TiPd3Au2 (Cmmm); ML-r²SCAN; E_f: -0.45 eV/atom
Ti2Zn5Cu2Ni10Pd (P-3m1); ML-r²SCAN; E_f: -0.27 eV/atom
BiB2O3F3 (P-1); ML-rev-vdW-DF2; E_f: -2.49 eV/atom
RbAu3Ge2 (Pmmn); ML-r²SCAN; E_f: -0.19 eV/atom
YAgCaF6 (P4_2nm); ML-r²SCAN; E_f: -3.53 eV/atom
Ni2PdSn (Fm-3m); ML-r²SCAN; E_f: -0.17 eV/atom
Hf2Nb2In3Ga2C4 (P-3m1); ML-r²SCAN; E_f: -0.51 eV/atom
Rb3MnBr5 (I4/mcm); ML-r²SCAN+U+rVV10; E_f: -1.76 eV/atom
CoBeAl (Pnma); ML-r²SCAN; E_f: -0.24 eV/atom
Ba3MnTi2O9 (P-3m1); ML-r²SCAN; E_f: -3.12 eV/atom
La2Ti4O11 (R3c); ML-r²SCAN; E_f: -3.49 eV/atom
HfVRu2 (Fm-3m); ML-HSE; E_f: -0.51 eV/atom